Machine-learning estimates, not calculations

When the nearest-neighbour configuration of C substituting for Hf and one Be atom in an interstitial position in polar orthorhombic HfO2 is calculated with surrogate HSE06 (remark: shallow levels aren't counted), the transition level for -3/-4 relative to the VBM is 5.19 eV.

When As in place of one Zr atom next to a Sr_Zr substitution in monoclinic ZrO2 is calculated with ML-predicted HSE06 (remark: shallow levels aren't counted), the (+2/+1) level measured from the valence band maximum is 0.37 eV.